A fitted model's guesses.

With ML-r²SCAN+rVV10 with HSE06 band edges, we obtain for Pd(111) on Si3N4(10−10) (α-silicon nitride structure) an electron barrier height of 4.43 eV. Calculations on fluorite-type ThO2(111) with an Au(001) overlayer with ML-r²SCAN+rVV10 with HSE06 band edges yield an electron barrier height of 3.19 eV. Calculations on Mg-terminated cubic perovskite-type KMgF3(001) with a Ni(111) overlayer with ML-r²SCAN+rVV10 with HSE06 band edges yield an electron barrier height of 4.71 eV. With ML-r²SCAN+rVV10 with HSE06 band edges, we obtain for Sr-terminated orthorhombic perovskite-type SrHfO3(101) with a Na(110) overlayer an electron barrier height of 1.91 eV. Calculations on Ru(0001) on SiO2(111) (α-cristobalite structure) with ML-r²SCAN+rVV10 with HSE06 band edges yield an electron barrier height of 4.67 eV. With ML-r²SCAN+rVV10 with HSE06 band edges, we obtain for antifluorite-type Li2O(111) with a V(110) overlayer an electron barrier height of 3.84 eV. With ML-r²SCAN+rVV10 with HSE06 band edges, we obtain for β-YF3-type YF3(001) with a La(001) overlayer an electron barrier height of 2.56 eV. With ML-r²SCAN+rVV10 with HSE06 band edges, we obtain for In2O3(01−12) (corundum type) with a Bi(0001) overlayer an electron barrier height of 0.05 eV. Calculations on B-type pentoxide-type Ta2O5(111) with an Au(001) overlayer with ML-r²SCAN+rVV10 with HSE06 band edges yield an electron barrier height of 1.50 eV. With ML-r²SCAN+rVV10 with HSE06 band edges, we obtain for rock salt-type LiCl(110) with a Pt(111) overlayer an electron barrier height of 4.67 eV. With ML-r²SCAN+rVV10 with HSE06 band edges, we obtain for TiO2-terminated cubic perovskite-type SrTiO3(001) with an Ag(111) overlayer an electron barrier height of 0.27 eV. With ML-r²SCAN+rVV10 with HSE06 band edges, we obtain for Ti-terminated orthorhombic perovskite-type CaTiO3(010) with a Pt3Sn(111) overlayer an electron barrier height of 0.89 eV. Calculations on orthorhombic perovskite-type LaScO3(100) with a Zr(0001) overlayer with ML-r²SCAN+rVV10 with HSE06 band edges yield an electron barrier height of 1.30 eV. Calculations on orthorhombic perovskite-type LaInO3(100) with an Au(001) overlayer with ML-r²SCAN+rVV10 with HSE06 band edges yield an electron barrier height of 2.03 eV. With ML-r²SCAN+rVV10 with HSE06 band edges, we obtain for GeO2(101) (rutile type) with a Pd(111) overlayer an electron barrier height of 1.00 eV. With ML-r²SCAN+rVV10 with HSE06 band edges, we obtain for zircon-type HfSiO4(100) with a Mo(110) overlayer an electron barrier height of 2.50 eV.